Approximate values from a learned model:

formula  space group  system  theory  isotope-pure lattice thermal conductivity (LTC) [W m⁻¹ K⁻¹]
As<sub>2</sub>Te<sub>2</sub>O  No. 12  at 300 K  ML-r2SCAN+rVV10  1.6
Zn5Te4S  P3  at 300 K  ML-r2SCAN+rVV10  9